A fitted model's guesses for real and hypothetical materials:

Calculations on trigonal Y3PtZn3Ge2 (space group P3m1) with ML-r²SCAN yield a plasma frequency of 2.66 eV.

Calculations on the (001) surface plane of tetragonal MoO3 (space group P4/nmm) with ML-r²SCAN yield an ionization energy of 7.82 eV.

With ML-r2SCAN+rVV10 with HSE06 band edges, we obtain for Ru(0001) on LaOBr(001) (matlockite structure) an electron barrier of 1.48 eV.

Calculations on BiInO3(010) deposited on MgO(100) with ML-r2SCAN+rVV10 (remark: this method failed a lab check) yield a work of separation of 0.83 J/m².

With ML-r2SCAN+U, we obtain for Ba5Nd8Mn4Te21 (space group I4/m) a hole mass of 1.88 m_e.

Calculations on the YMg(110)/GaSb(110) interface with ML-r2SCAN+rVV10 with HSE06 band edges (remark: this method failed a lab check) yield an electron barrier of 0.38 eV.

With ML-r²SCAN, we obtain for trigonal Sc3Ca2Co6In4C6 (space group P-3c1) a formation energy of -0.30 eV/atom.

Calculations on orthorhombic CsLi2Ca9Bi4Sb3 (space group Pmmn) with ML-r2SCAN+rVV10 yield a hole mass of 0.53 m_e.

Calculations on the Bi12SiO20(100)/Cs2O(0001) heterointerface, coincidence cell 2 with ML-r2SCAN+rVV10 with HSE06 band edges yield a valence offset (film less substrate) of -2.48 eV.

Calculations on SnSe monolayer supported on VTe2 with ML-r2SCAN+rVV10 with HSE06 band edges (remark: this method failed a lab check) yield an electron barrier of 1.34 eV.

Calculations on BaO3 (space group Aea2) with ML-r2SCAN+rVV10 yield a shear modulus of 19.9 GPa.

With ML-r²SCAN, we obtain for tetragonal Li2MgF4 (space group P4122) (remark: without LO-TO splitting) a highest zone-center phonon frequency of 592 cm-1.

Calculations on the (130) surface plane of orthorhombic LaPrO2Te (space group Cmcm) with ML-r2SCAN+rVV10 yield a surface energy of 0.85 J/m2.

Calculations on CaCoAs2O7 (space group P-1) with ML-r2SCAN+U yield a hole mass of 17.5 m_e.

Calculations on an O vacancy in trigonal LiInW3O8 (space group P3m1) (Δμ at the growth limit of lowest defect ΔHf) with ML-r2SCAN with HSE06 band edges (remark: further charges may be stable) yield a formation energy with Fermi level in mid gap of 2.06 eV.

With ML-PBEsol, we obtain for MgHfNiZn (space group F-43m) a phonon-limited resistivity at 300 K of 25.8 μΩ cm.

Calculations on TmSc3O6 (space group R-3) with ML-HSE06 yield an electronic permittivity of 3.79.

Calculations on Ge/Al0.625Ga0.375As0.25P0.75 on GaP(001) with ML-HSE06 + SOC (remark: this method failed a lab check) yield an electron barrier from the first layer into the second of -0.18 eV.

Calculations on Ba3Mg2Pt4In2 (space group P-3m1) with ML-r²SCAN yield a plasma frequency of 3.39 eV.

With ML-HSE06 on a learned potential's paths, we obtain for Gd interstitial migration in orthorhombic GdLu4ScS9 (space group Cmcm) (ion charge: 2, path: the easiest) a migration barrier of 1.57 eV.

With ML-r2SCAN+rVV10, we obtain for amorphous (ZrO2)0.93(TiO2)0.07 (remark: a learned potential made the glass) a formation energy of -3.65 eV/atom.

With ML-r2SCAN+rVV10 with HSE06 band edges, we obtain for the Sb2Te3(0001)/ZnO(10-10) heterointerface a valence offset (film less substrate) of 1.54 eV.

With ML-r²SCAN, we obtain for tetragonal Fe3Co2Ni6TeS9 (space group I-4m2) a predicted band gap of 0.00 eV.

With ML-r2SCAN+rVV10, we obtain for orthorhombic C18H30N4S2 (space group Pmm2) a shear modulus of 5.2 GPa.

Calculations on vacancy-mediated Mo self-diffusion in cubic Re3Ag2Mo3 (space group Pm-3m) (path: the easiest) with ML-r2SCAN on a learned potential's paths yield a migration barrier of 2.00 eV.

Calculations on tetragonal SrCa2PdN (space group P4/mmm) with ML-PBEsol yield a shear modulus of 31.5 GPa.

Calculations on Y5Cr3In2 (space group I213) with ML-r²SCAN yield a phonon-limited resistivity at 300 K of 165 μΩ cm.

Calculations on amorphous (SnO2)0.674(ZnO)0.168(Al2O3)0.053(HfO2)0.105 with ML-r2SCAN+rVV10 (remark: a learned potential made the glass) yield a Young's modulus of 130 GPa.

With ML-r²SCAN, we obtain for the dilute limit of Mo doping in A15 W a heat of solution from its element of 0.04 eV.

Calculations on orthorhombic La6Ag2Al (space group Immm) with ML-r²SCAN yield a predicted band gap of 0.00 eV.

With ML-r2SCAN+rVV10 with HSE06 band edges, we obtain for the RuAl(110)/SnO2(100) interface (remark: this method failed a lab check) an electron barrier of -0.33 eV.

With ML-r²SCAN, we obtain for the (10-10) surface of Ta5Si3As (space group P63/mcm) a surface energy of 2.03 J/m2.